# ML estimates for possibly hypothetical materials (not simulated directly)

crystal, symmetry, system, method, remark, result
Li2ThI6, R-3, (0001) surface, ML-r²SCAN+D4, -, ionization potential 6.94 eV
orthorhombic TiOBrF, Cmcm, V_F defect, ML-r²SCAN with HSE06 band edges, further charges may be stable, (+/0) thermodynamic transition level above the valence band edge 2.09 eV